Machine-learning estimates, not calculations

{"formula": "CrB-type nickel monoboride (111) on a β-Mo2N(100) substrate", "xc": "ML-estimated r²SCAN+rVV10", "work of interfacial separation [J m-2]": 3.5}
{"formula": "cubic LaNi2(110) on a β-TeO3(01-12) substrate", "xc": "ML-estimated r²SCAN+rVV10", "remark": "this method failed a lab check: work of separation", "work of interfacial separation [J m-2]": 5.1}
{"formula": "interface between AgMg(110) and caesium chloride-type ruthenium monosilicide (110)", "xc": "ML-estimated r²SCAN+rVV10", "remark": "this method has passed no lab check, and failed one on pairs that react", "work of separation (WoS) [J m-2]": 2.5}
{"formula": "L12 trinickel silicide (100) on a B2 ErMg(100) substrate", "xc": "ML-estimated r²SCAN+rVV10", "work of interfacial separation [J m-2]": 3.9}
{"formula": "Pm-3m YbHg(100) on P213 FeSi(110)", "xc": "ML-estimated r²SCAN+rVV10", "remark": "this method failed a lab check: work of separation", "work of interfacial separation [J m-2]": 2.8}
{"formula": "interface between lithium(110) and α-MoB-type molybdenum monoboride (110)", "xc": "ML-estimated r²SCAN+rVV10", "remark": "this method has passed no lab check, and failed one on pairs that react", "work of separation (WoS) [J m-2]": 2.4}
{"formula": "C15 HfMo2(100) on a cubic manganese selenide (100) substrate", "xc": "ML-estimated r²SCAN+rVV10", "remark": "this method failed a lab check: work of separation", "work of interfacial separation [J m-2]": 2.8}
{"formula": "hexagonal molybdenum disulfide (0001) on a layered lithium niobite (0001) substrate", "xc": "ML-estimated r²SCAN+rVV10", "work of interfacial separation [J m-2]": 0.7}
{"formula": "interface between osmium(0001) and antifluorite-type sodium oxide (111)", "xc": "ML-estimated r²SCAN+rVV10", "remark": "this method failed a lab check: a work of adhesion's change between two substrates", "work of separation (WoS) [J m-2]": 0.7}
{"formula": "Pm-3m Ti3AlN(100) on Pbca PdSe2(001)", "xc": "ML-estimated r²SCAN+rVV10", "remark": "this method failed a lab check: work of separation", "work of interfacial separation [J m-2]": 2.4}
{"formula": "Pm-3m TiRu(110) on I4/mmm MoSi2(101)", "xc": "ML-estimated r²SCAN+rVV10", "work of interfacial separation [J m-2]": 4.7}
{"formula": "β-Ta2N(10-10) on a tetragonal Mn2Au(110) substrate", "xc": "ML-estimated r²SCAN+rVV10", "work of interfacial separation [J m-2]": 3.1}
{"formula": "Fm-3m Al(111) on Cmcm BaZnOS(010)", "xc": "ML-estimated r²SCAN+rVV10", "remark": "this method failed a lab check: work of separation", "work of interfacial separation [J m-2]": 0.5}
{"formula": "tetragonal TaMoN(001) on a MAX-phase Ti2AlN(0001) substrate", "xc": "ML-estimated r²SCAN+rVV10", "work of interfacial separation [J m-2]": 3.4}
{"formula": "P4/mmm TiAlN2(110) [rock salt (100)] on Fm-3m Ag(100)", "xc": "ML-estimated r²SCAN+rVV10", "work of interfacial separation [J m-2]": 1.4}
{"formula": "cubic dysprosium dihydride (111) on an orthorhombic Pt3Ge2(001) substrate", "xc": "ML-estimated r²SCAN+rVV10", "work of interfacial separation [J m-2]": 2.1}
{"formula": "Im-3m Mo(100) on P6222 NbSi2(10-10)", "xc": "ML-estimated r²SCAN+rVV10", "work of interfacial separation [J m-2]": 5}
{"formula": "cubic yttrium dihydride (111) on a hexagonal AuSn(10-11) substrate", "xc": "ML-estimated r²SCAN+rVV10", "work of interfacial separation [J m-2]": 1.6}
{"formula": "Sr(111) on WSi2(110) (molybdenum disilicide structure)", "xc": "ML-estimated r²SCAN+rVV10", "remark": "this method has passed no lab check, and failed one on pairs that react", "work of separation (WoS) [J m-2]": 1.8}
{"formula": "P63/mmc AlTi4N3(0001) on Fd-3m YIr2(111)", "xc": "ML-estimated r²SCAN+rVV10", "work of interfacial separation [J m-2]": 4.2}
{"formula": "C15 NdMg2(100) on a cubic SrHg(100) substrate", "xc": "ML-estimated r²SCAN+rVV10", "work of interfacial separation [J m-2]": 1.7}
{"formula": "body-centered tetragonal indium(101) on a hcp thallium(0001) substrate", "xc": "ML-estimated r²SCAN+rVV10", "work of interfacial separation [J m-2]": 0.9}
{"formula": "trigonal Ti3O(0001) on a hexagonal sodium phosphide (10-10) substrate", "xc": "ML-estimated r²SCAN+rVV10", "remark": "this method failed a lab check: work of separation", "work of interfacial separation [J m-2]": 1.2}
{"formula": "β-Mo2N(101) on a cubic thorium(IV) phosphide (110) substrate", "xc": "ML-estimated r²SCAN+rVV10", "remark": "this method failed a lab check: work of separation", "work of interfacial separation [J m-2]": 3.8}